Task: estimate the ML-DFT (r2SCAN) result for rhombohedral Pt4CuTi12N4 [R-3c].
Answer: plasma frequency 2.06 eV

Task: estimate the ML-r²SCAN, from the Fermi surface result for orthorhombic Al2Fe3Sr [Cmmm].
Answer: mean plasma frequency 4.03 eV

Q: What does ML-DFT (r2SCAN) give for Al5Ga35Cu21Pd3 [R3m]?
A: The plasma frequency is 5.01 eV.

Task: estimate the ML-DFT (r2SCAN) result for tetragonal LaInFeB2Rh5 [P4/mbm].
Answer: plasma frequency 2.64 eV

Task: estimate the ML-DFT (r2SCAN) result for LiNi4Ga2Al [R-3m].
Answer: plasma frequency 6.27 eV

Task: estimate the ML-DFT (r2SCAN) result for Ta2Si3Ni18Mo3Au10 [Fm-3m].
Answer: plasma frequency 2.63 eV

Q: What does ML-DFT (r2SCAN) give for monoclinic Pd5Cu4Ga5Mg2 [Pm]?
A: The plasma frequency is 5.72 eV.

Task: estimate the ML-DFT (r2SCAN) result for monoclinic AgSbTe [C2/m].
Answer: plasma frequency 2.55 eV

Task: estimate the ML-DFT (r2SCAN) result for orthorhombic Au4Ca3Si4 [Immm].
Answer: plasma frequency 4.35 eV

Task: estimate the ML-DFT (r2SCAN) result for LaAgHg5 [R3].
Answer: plasma frequency 3.78 eV

Task: estimate the ML-DFT (r2SCAN) result for monoclinic Ni5Si [C2/m].
Answer: plasma frequency 4.40 eV

Task: estimate the ML-r²SCAN+rVV10 result for Au2GeAg3 [Cmc21].
Answer: plasma frequency 4.67 eV

Q: What does ML-DFT (r2SCAN) give for orthorhombic Be6Cr2Mg [Immm]?
A: The plasma frequency is 2.81 eV.

Q: What does ML-DFT (r2SCAN) give for LiMgAl2 [F-43m]?
A: The plasma frequency is 6.95 eV.

Task: estimate the ML-DFT (r2SCAN) result for Rh4Fe3Ag [P4/mmm].
Answer: plasma frequency 5.01 eV

Task: estimate the ML-r²SCAN, from the Fermi surface result for monoclinic NbZrC2 [C2/m].
Answer: mean plasma frequency 5.74 eV

Task: estimate the ML-DFT (r2SCAN) result for monoclinic ZnFe [C2/m].
Answer: plasma frequency 5.74 eV

Q: What does ML-DFT (r2SCAN) give for La4InAl3 [R-3m]?
A: The plasma frequency is 2.97 eV.

Task: estimate the ML-DFT (r2SCAN) result for hexagonal Al9Fe3Si [P6_3/mmc].
Answer: plasma frequency 2.48 eV

Q: What does ML-DFT (r2SCAN) give for monoclinic Ru4Cu3SrO12 [Pm]?
A: The plasma frequency is 1.90 eV.

Q: What does ML-DFT (r2SCAN) give for hexagonal NbTa9Sc6Ge18 [P6_3mc]?
A: The plasma frequency is 2.02 eV.

Task: estimate the ML-DFT (r2SCAN) result for monoclinic Sc2Zr3C2N2 [C2].
Answer: plasma frequency 3.40 eV

Task: estimate the ML-DFT (r2SCAN) result for orthorhombic AgY2Ge3 [Fmmm].
Answer: plasma frequency 3.04 eV

Task: estimate the ML-DFT (r2SCAN) result for orthorhombic Fe2Y3Ge3 [Cmcm].
Answer: plasma energy in r2SCAN 1.53 eV